Estimates for ideal, clean interfaces

estimated r²SCAN+rVV10 predicts that the hexagonal NiSb(0001)/hexagonal Ti2GaC(0001) interface has a separation work of 4.08 J/m². estimated r²SCAN+rVV10 predicts that P63/mmc Ru2B3(10-10) on Fm-3m LaMg3(110) has a separation work of 3.3 J/m². estimated r²SCAN+rVV10 predicts that the tetragonal CuGaSe2(110)/tetragonal Pb2ZrTiO6(100) [perovskite (110)] interface has a separation work of 0.83 J/m². estimated r²SCAN+rVV10 predicts that Ccce AuSn4(010) on P63/mmc VP(10-10) has a separation work of 1.28 J/m². estimated r²SCAN+rVV10 predicts that the hexagonal TaB2(10-12)/cubic Yb(100) interface has a separation work of 2.6 J/m². estimated r²SCAN+rVV10 gives the cubic Ir(110)/cubic LiZn(100) interface a separation work of 3.87 J/m². estimated r²SCAN+rVV10 gives the cubic Ca(100)/trigonal Co2AlSi2(11-20) interface a separation work of 2.16 J/m². estimated r²SCAN+rVV10 gives the CsCl-type TiRe(110)/monoclinic BiSe2(100) interface (remark: this method failed a lab check: work of separation) a separation work of 3.16 J/m². estimated r²SCAN+rVV10 predicts that the cubic YbHg(100)/cubic NaCl(100) interface (remark: this method failed a lab check: work of separation) has a separation work of 0.37 J/m². estimated r²SCAN+rVV10 gives the rutile-type IrO2(100)/cubic CsHgF3(100) interface (remark: this method failed a lab check: work of separation) a separation work of 1.58 J/m². estimated r²SCAN+rVV10 gives the orthorhombic Ir2Si(100)/tetragonal ThOS(001) interface (remark: this method failed a lab check: work of separation) a separation work of 1.93 J/m². estimated r²SCAN+rVV10 predicts that the monoclinic TaTe2(20-1)/tetragonal Co2B(110) interface has a separation work of 1.83 J/m².